Estimated by a model fitted to DFT

| compound | method | work of separation [J/m²] |
|---|---|---|
| Cmcm HfSi₂(001) grown on Im3̄m Na(110) | ML-predicted r²SCAN+rVV10 | 1 |
| P6₃/mmc TaS₂(0001) grown on Fm3̄m Co₂FeSi(100) | ML-predicted r²SCAN+rVV10 | 1.96 |